Estimates, from a fitted model

# ML-estimated melting temperature T_m [kelvins]; ML-estimated Young's modulus [GPa]; ML-estimated bulk modulus B [GPa]
GaO2 (P4/nmm) 1542 194 170
TlCl3 437 16.0 12.9
LiH4F5 313 28.8 20.0
Fe3Cu6SnPb3S14 1000 58 62
KGaSiS4 1074 33.8 23.6
BaBrCl (Pnma) 1112 35.7 31.4
Sb7Ru3 1407 185 113
La3Tl5 1395 58 52
CdAl4P4Te 1777 94 76
Cs0.18Ta1.82 2495 139 111
CaCu2Sb2 1190 57 66
AlAu8 1106 65 156
Rb2HgGe2Br8 580 16.1 12.2
LiCBr4 408 13.8 10.4
Ca0.74Sr0.26F2 1551 98 78
Ag0.85Mn0.15 1088 85 92
Er26Al9Ru8 1311 93 79
LiScCl4 (P-42c) 737 25.2 17.8
Br3N (Pnma) 244 12.6 7.9
Sr3BiF9 1340 83 67
Ce12Ni6Sn 955 51 43.2
Ti2Zr 1720 95 98
LaPb (Cmcm) 1625 68 52
B3Se7 614 24.5 14.8
EuPd 1314 56 57
ScIn2 1338 86 70
BaLa 1115 22.7 15.1
SrScSi4N7 (P6_3mc) 2280 302 192
Ce3SiGe3Co2 1609 126 86
LuPt2 2445 213 196
Al13N2 1005 121 91
Ba2Sb 1494 40.4 28.0